A fitted model's guesses for real and hypothetical materials

With ML-r²SCAN+rVV10, we obtain for W62Se38 glass (remark: a learned potential made the glass) a material density of 12.54 g/cm³. Calculations on 55Ga2O3·20.2SnO2·17.1SiO2·7.8WO3 glass with ML-r²SCAN+rVV10 (remark: a learned potential made the glass) yield a material density of 5.20 g/cm³. With ML-r²SCAN+rVV10, we obtain for 50.4Ta2O5·34.6ZrO2·15HfO2 glass (remark: a learned potential made the glass) a material density of 7.39 g/cm³. Calculations on 91.7ZnO·4.2Ga2O3·4.2GeO2 glass with ML-r²SCAN+rVV10 (remark: a learned potential made the glass) yield a material density of 5.42 g/cm³. Calculations on 59Al2O3·29.1SiO2·12B2O3 glass with ML-r²SCAN+rVV10 (remark: a learned potential made the glass) yield a material density of 2.84 g/cm³. With ML-r²SCAN+rVV10, we obtain for amorphous Si64Y36 oxynitride with 30% N (remark: a learned potential made the glass) a material density of 3.71 g/cm³. Calculations on 67SrO·25GeO2·8TiO2 glass with ML-r²SCAN+rVV10 (remark: a learned potential made the glass) yield a material density of 4.48 g/cm³. With ML-r²SCAN+rVV10, we obtain for 43.9P2O5·40.3TeO2·15.8HfO2 glass (remark: a learned potential made the glass) a material density of 4.22 g/cm³.